| crystal | symmetry | system | theory | WF [eV] |
|---|---|---|---|---|
| Fe5GaN2 | I4/mcm | (101) surface | ML-DFT (r2SCAN) | 4.41 |
| AuPt₉V₂(110) surface | P4/mmm | - | ML-DFT (r2SCAN) | 5.10 |
| Zn₃Sc(11-20) surface | P6₃/mmc | - | ML-DFT (r2SCAN) | 4.20 |
| Zr4Ti7AlPd12 | I-43m | (100) surface | ML-DFT (r2SCAN) | 4.04 |
| Zn₂AuPt(102) surface | P4/mmm | - | ML-DFT (r2SCAN) | 4.87 |
| InCaSi(151) surface | Cmcm | - | ML-DFT (r2SCAN) | 3.50 |
| BaPd2GaSb | P4/nmm | (100) surface | ML-r²SCAN+rVV10 | 3.62 |
| Pd₂GaLu₂(310) surface | P4/mbm | - | ML-DFT (r2SCAN) | 3.73 |